Calculated results with some random noise added

With approximate r2SCAN meta-GGA, we obtain for migration of the Zn<sub>Ni</sub>–V<sub>Ni</sub> pair in orthorhombic NiSi a migration barrier height along [0 1 0] of 2.25 eV.
Calculations on Ga on As's site in zinc-blende GaAs (F-43m) with approximate HSE06 hybrid DFT yield an acceptor ionization energy (0/-1) of 0.11 eV.
With approximate HSE06 hybrid DFT, we obtain for B on Ga's site next to C on N's site in wurtzite GaN (P63mc) an acceptor ionization energy (0/-1) of 0.97 eV.
Calculations on an aluminum substitutional on scandium adjacent to a zirconium substitutional on scandium (Al<sub>Sc</sub>–Zr<sub>Sc</sub>) in cubic Sc<sub>2</sub>O<sub>3</sub> with approximate HSE06 hybrid DFT yield an association energy (isolated defects minus complex) for n-type limit, E<sub>F</sub> = E<sub>c</sub> of 0.47 eV.